# Learned estimates of DFT results for known or invented materials

ML-r2SCAN with HSE06 band edges run on kiddcreekite Cu6S8SnW, point defect Sn(Cu) (remark: further charges may be stable) finished: charge-state transition level (+/0) referenced to the VBM = 1.46 eV
ML-r2SCAN with HSE06 band edges run on Li4CaP2 [P2], P on Li's site (remark: further charges may be stable) finished: charge-state transition level (+/0) referenced to the VBM = 0.80 eV
ML-r2SCAN+rVV10 with HSE06 band edges run on InSbSeS2 [R-3m], F on Se's site (remark: further charges may be stable) finished: charge-state transition level (+/0) referenced to the VBM = 1.09 eV
ML-r2SCAN with HSE06 band edges run on AlN [P63mc], point defect Al(N) (remark: further charges may be stable) finished: charge-state transition level (+/0) referenced to the VBM = 3.65 eV